# Predictions of a model fitted to DFT

formula	symmetry	system	functional	remark	transition level above valence band (0/-1) [eV]
Cu2MnSnTe4	I-42m	Cu on Mn's site	ML-DD-RSH-CAM	further charges may be stable	0.17